{"formula": "interface between NiAl(110) and MnP-structured PtSi(011)", "xc": "ML-r²SCAN+rVV10", "remark": "this method failed a lab check", "reversible work per unit area to separate the interface into two free surfaces [J/m^2]": 2.5}
{"formula": "monoclinic iron titanium oxide (Fe2TiO5)", "sg": "C2/c, monoclinic", "case": "for T = 300 K", "xc": "ML-r²SCAN+U", "κ_L (isotopically pure) [W m-1 K-1]": 5}
{"formula": "CuAuZn2", "sg": "Fm-3m", "xc": "ML-DFT (r2SCAN)", "intraband plasma frequency [eV]": 9.4}
{"formula": "interface between Au(001) and fluorite-structured SrF2(110)", "xc": "ML-r²SCAN+rVV10 with HSE06 band edges", "n-type SBH [eV]": 5.0}